Machine-learning estimates, not calculations

Q: What does estimated HSE06 hybrid DFT give for C on Zn's site next to Cu on Zn's site in zinc-blende ZnSe in F-43m?
A: The binding energy (positive if they attract) (C_Zn(+2) + Cu_Zn(-1) → C_Zn–Cu_Zn(+1)) is 0.98 eV.

Q: What does ML-estimated r2SCAN meta-GGA give for W migration by the vacancy mechanism in Ge in Fd-3m (diamond-cubic, on Ge's site, paired with a vacancy of Ge, charge -2)?
A: The migration barrier is 1.72 eV.

Q: What does ML-estimated HSE06 hybrid DFT give for the Sc–N complex (Sc_Hf–Nᵢ) in monoclinic hafnium dioxide in P2₁/c, monoclinic (remark: shallow levels aren't counted)?
A: The transition level above valence band (0/-2) is 2.9 eV.

Task: estimate the estimated HSE06 hybrid DFT result for the C–P complex (C_Si–P_O) in α-quartz silicon dioxide in P3₂21, trigonal.
Answer: binding energy (positive if they attract) (C_Si(+1) + P_O(+2) → C_Si–P_O(+3)) 3.72 eV

Q: What does ML-predicted r2SCAN meta-GGA give for migration of the Si_O–V_O pair in monoclinic zirconium oxide (q=+2)?
A: The migration barrier is 2.46 eV.

Task: estimate the estimated HSE06 hybrid DFT result for the In–In complex (In_Sn–In_Sn) in α-stannous oxide (remark: shallow levels aren't counted).
Answer: transition level above valence band (-1/-2) 0.27 eV

Task: estimate the estimated r2SCAN meta-GGA result for migration of the Mo_Al–V_Al pair in wurtzite aluminum nitride (q=0).
Answer: migration barrier 3.13 eV

Task: estimate the surrogate HSE06 hybrid DFT result for the As–Cu complex (As_In–Cu_In) in zincblende indium(III) phosphide.
Answer: binding energy (positive if they attract) (Fermi level at the conduction band's bottom) 0.21 eV

Task: estimate the ML-estimated HSE06 hybrid DFT result for the Sr–vacancy complex (Sr_Ga–V_Ga) in zincblende gallium(III) arsenide (remark: shallow levels aren't counted).
Answer: transition level above valence band (-2/-3) 0.92 eV

Task: estimate the ML-estimated HSE06 hybrid DFT result for the Al–Ge complex (Al_Si–Ge_C) in 3C-silicon carbide in F4̄3m, cubic (remark: shallow levels aren't counted).
Answer: transition level above valence band (0/-1) 1.3 eV

Task: estimate the ML-HSE06 hybrid DFT result for vanadium migration by the interstitial mechanism in Si in Fd-3m (diamond-cubic, charge +3).
Answer: migration barrier 1.3 eV

Q: What does ML-predicted HSE06 hybrid DFT give for Al on Ga's site next to interstitial Co in wurtzite GaN in P63mc (remark: shallow levels aren't counted)?
A: The transition level above valence band (+3/+2) is 0.08 eV.

Q: What does ML-HSE06 hybrid DFT give for the Ga–N complex (Ga_Ca–N_F) in fluorite calcium fluoride (remark: shallow levels aren't counted)?
A: The transition level above valence band (0/-1) is 4.36 eV.

Q: What does ML-predicted HSE06 hybrid DFT give for the In–Zr complex (In_Ce–Zr_Ce) in ceria (cerium(IV) oxide)?
A: The binding energy (positive if they attract) (In_Ce(0) + Zr_Ce(+1) → In_Ce–Zr_Ce(+1)) is 0.6 eV.

Task: estimate the estimated HSE06 hybrid DFT result for the Se–Sr complex (Se_Te–Sr_Zn) in cubic zinc telluride.
Answer: binding energy (positive if they attract) (Se_Te(0) + Sr_Zn(0) → Se_Te–Sr_Zn(0)) 0.35 eV

Task: estimate the ML-predicted HSE06 hybrid DFT result for a Mn interstitial neighboring B incorporated on the Zn sublattice in zinc-blende ZnS.
Answer: binding energy (positive if they attract) (B_Zn(+1) + Mn_i(+2) → B_Zn–Mn_i(+3)) -0.33 eV

Q: What does ML-predicted HSE06 hybrid DFT give for the Ga–Y complex (Ga_N–Y_Si) in beta-silicon nitride (remark: shallow levels aren't counted)?
A: The transition level above valence band (0/-1) is 3 eV.

Task: estimate the ML-estimated r2SCAN meta-GGA result for interstitial Mn (Mnᵢ) diffusion in zircon-type hafnium orthosilicate (q=+2).
Answer: migration barrier 0.34 eV

Q: What does ML-predicted HSE06 hybrid DFT give for the Mg–vacancy complex (Mg_W–V_S) in 2H-tungsten disulphide (remark: shallow levels aren't counted)?
A: The transition level above valence band (-2/-3) is 1.02 eV.

Q: What does ML-HSE06 hybrid DFT give for Si on Sn's site next to a vacancy of Sn in rutile SnO2 in P42/mnm (remark: shallow levels aren't counted)?
A: The transition level below conduction band (-3/-4) is 0.23 eV.

Task: estimate the ML-predicted r2SCAN meta-GGA result for the Mn–vacancy pair moving on the C sublattice in diamond-cubic carbon in Fd-3m, no. 227 (q = +1).
Answer: migration barrier 8.47 eV

Q: What does ML-HSE06 hybrid DFT give for the S–Ni complex (S_As–Niᵢ) in zincblende boron arsenide?
A: The binding energy (positive if they attract) (S_As(+1) + Ni_i(0) → S_As–Ni_i(+1)) is 0.12 eV.

Q: What does ML-predicted HSE06 hybrid DFT give for Ga on Hf's site next to interstitial O in HfZrO4 in Pc (an ordered alloy)?
A: The binding energy (positive if they attract) (between neutral defects) is 0.85 eV.

Q: What does ML-HSE06 hybrid DFT give for the Li–S complex (Li_Be–S_O) in wurtzite beryllia (remark: shallow levels aren't counted)?
A: The transition level above valence band (+2/+1) is 0.65 eV.

Task: estimate the surrogate HSE06 hybrid DFT result for the Ga–Si complex (Ga_Sr–Si_Ti) in antiferrodistortive strontium titanium oxide (remark: shallow levels aren't counted).
Answer: transition level below conduction band (+1/-1) 0.19 eV

Q: What does ML-r2SCAN meta-GGA give for interstitial Nb (Nbᵢ) diffusion in bixbyite indium sesquioxide (q=+3)?
A: The migration barrier is 1.81 eV.

Task: estimate the estimated HSE06 hybrid DFT result for Ba on Si's site next to Ga on Si's site in zinc-blende SiGe in F-43m (an ordered alloy).
Answer: binding energy (positive if they attract) (Ba_Si(0) + Ga_Si(-1) → Ba_Si–Ga_Si(-1)) 0.21 eV

Task: estimate the ML-estimated r2SCAN meta-GGA result for Br migration by the interstitial mechanism in La2O3 in P-3m1 (hexagonal, charge -1).
Answer: migration barrier 0.92 eV

Q: What does surrogate HSE06 hybrid DFT give for Ba on Ga's site next to Sn on Ga's site in β-Ga2O3 in C2/m (remark: shallow levels aren't counted)?
A: The transition level above valence band (+1/0) is 0.96 eV.

Q: What does surrogate HSE06 hybrid DFT give for the La–H complex (La_Zn–Hᵢ) in wurtzite zinc(II) oxide in P6₃mc, hexagonal?
A: The binding energy (positive if they attract) (between neutral defects) is -0.22 eV.

Task: estimate the ML-predicted HSE06 hybrid DFT result for migration of the Ta_Al–V_Al pair in corundum aluminium oxide (q=-1).
Answer: migration barrier 2.73 eV

Q: What does estimated HSE06 hybrid DFT give for the C–Be complex (C_O–Beᵢ) in cuprite (dicopper oxide)?
A: The binding energy (positive if they attract) (Fermi level at the valence band's top) is 0.89 eV.